formula, space group, system, method, remark, result
Y3Au8Ge3, Pnnm, "Au and Ge on each other's sites, charge: 0", ML-r²SCAN, -, site-exchange energy for two neighboring atoms 0.2 eV
a-Ge0.08Sb0.09Se0.62S0.21, -, -, an ML model of a learned potential, -, ρ 3.9 g/cc
gallium arsenide/Al0.6875Ga0.3125As0.3125Sb0.6875 heterostructure (substrate: In0.125Ga0.875As(001)), -, -, ML-HSE06 + spin-orbit coupling, this method failed a lab check, ΔEc (second layer relative to the first layer) 0.3 eV
Y2Pt4GaAl, P-3m1, (10-10) facet, ML-r²SCAN, -, work function Φ 3.8 eV